All results below come from a machine-learned surrogate that estimates what the named method would give; none is a calculation or measurement. Some random noise has been added.

For reference, the estimated r²SCAN relaxed work of adhesion for Ir(111)/Ni2B(101) with fluorine impurities at 8.4e14 cm⁻² between film and substrate (remark: not checked against measurements) is about 1.0 J/m2.
Based on estimated HSE, the overall cluster binding energy (all species neutral, positive when more stable than the fully separated parts) for a vacant site bordered by three Sn and one Zn in substitutional positions in silicon-I is estimated at about 4.63 eV.
In this work, the sequential binding energy (energy with which the preformed neutral cluster holds one further neutral interstitial) for an extra hydrogen atom between lattice sites bound to a complex of one vacancy and four In on adjoining lattice sites in diamond-cubic Ge (Fd-3m) at the estimated HSE level is 1.0 eV.
Here the complex binding energy (neutral defects, energy released on pairing) for scandium at the lanthanum position adjacent to a vacancy on the oxygen sublattice in rhombohedral lanthanum aluminate is given by estimated HSE as about 0.2 eV.
Here the relaxed separation work for a film of W(110) on MoSi2(101) with 5.6 oxygen atoms per square nanometre at the interface (remark: this method has passed no lab check, and failed one on pairs that react) is given by estimated r2SCAN+rVV10 as 2.66 J/m2.
We consider the V_Te defect with the boron adatom as its nearest neighbour in MoTe2 monolayer, for which the estimated HSE pair binding energy (energy of the isolated neutral defects minus that of the neutral pair) is about 2.00 eV.
The entry for the complex formed by a Co interstitial defect and La at a substitutional site in Ge records the estimated HSE binding energy (positive if they attract) (between neutral defects) as about 2.10 eV.
